Neural-network predictions for real and hypothetical materials

crystal  space group  theory  DOS(E$_{F}$) [per eV per atom]
Ba5Bi3S  P63/mcm  ML-r²SCAN  0.499